Machine-learning estimates, not calculations

## Mo (110) in contact with HfN (110)
surrogate r²SCAN+rVV10 results
remark: this method has passed no lab check, and failed one on pairs that react
work of separation: 4.18 J m-2